Mg$_{43}$C$_{42}$N$_{15}$ glass (2.856 g/cc) | ML-r2SCAN meta-GGA (remark: a learned potential made the glass) | ε(0): 13.4
Fe(110) on Ti-ended Ti2AlC(0001) (211 MAX structure) | ML-r2SCAN+rVV10 (remark: this method failed a lab check) | ideal work of separation (W$_{sep}$): 4.91 J/m2
SrSnO$_{3}$/KTa$_{x}$Nb$_{1-x}$O$_{3}$ (x = 0.25) heterojunction on a (001) Ba$_{0.5}$Sr$_{0.5}$Zr$_{0.5}$Ti$_{0.5}$O$_{3}$ substrate | an ML model of a dielectric-dependent hybrid+SOC (remark: this method failed a lab check) | valence band offset (first layer relative to the second layer): -0.73 eV
β-Al$_{x}$In$_{1-x}$GaO$_{3}$ (x = 0.75)/β-Al$_{1.25}$In$_{0.25}$Ga$_{0.5}$O$_{3}$ heterojunction on a (010) β-Al$_{0.25}$In$_{0.25}$Ga$_{1.5}$O$_{3}$ substrate | an ML model of a dielectric-dependent hybrid+SOC (remark: this method failed a lab check) | conduction band offset (second layer relative to the first layer): 0.22 eV